Neural-network predictions for materials that may not exist (not first-principles results)

Task: estimate the ML-r²SCAN result for W₂B₃ (Pnma, #62).
Answer: cohesive energy of the solid 7.24 eV per atom